Machine-learning estimates for real and hypothetical materials (not simulated directly)

[ML-DFT (r2SCAN)] MoRu40Si39 in I4/m: abs. cross section per particle volume (small sphere in water, 400–700 nm) = 8.5 μm²/μm³
[ML-r2SCAN+rVV10] AuSnTe in C2/c: abs. cross section per particle volume (small sphere in water, 400–700 nm) = 12 μm²/μm³
[ML-DFT (r2SCAN)] SrSn4Ga8Si in P4mm: abs. cross section per particle volume (small sphere in water, 400–700 nm) = 7.4 μm²/μm³
[ML-DFT (r2SCAN)] TbRuGa3 in Pm-3m: abs. cross section per particle volume (small sphere in water, 400–700 nm) = 13 μm²/μm³
[ML-DFT (r2SCAN)] Ag2Au3Ir in C2/c: abs. cross section per particle volume (small sphere in water, 400–700 nm) = 18 μm²/μm³
[ML-DFT (r2SCAN)] BaMg2CaNi in P4/mmm: abs. cross section per particle volume (small sphere in water, 400–700 nm) = 23 μm²/μm³
[ML-DFT (r2SCAN)] Ba5Au6Sn in Immm: abs. cross section per particle volume (small sphere in water, 400–700 nm) = 30 μm²/μm³
[ML-DFT (r2SCAN)] W2Mg9Ga3 in P-3m1: abs. cross section per particle volume (small sphere in water, 400–700 nm) = 12 μm²/μm³
[ML-r2SCAN+rVV10] Y2UTe4 in C2/m: abs. cross section per particle volume (small sphere in water, 400–700 nm) = 7.2 μm²/μm³
[ML-DFT (r2SCAN)] ScTiFePt in F-43m: abs. cross section per particle volume (small sphere in water, 400–700 nm) = 16 μm²/μm³
[ML-DFT (r2SCAN)] CdAu2PtSe6 in Cmmm: abs. cross section per particle volume (small sphere in water, 400–700 nm) = 14 μm²/μm³
[ML-DFT (r2SCAN)] Rh3CuPt4 in I4/mmm: abs. cross section per particle volume (small sphere in water, 400–700 nm) = 9 μm²/μm³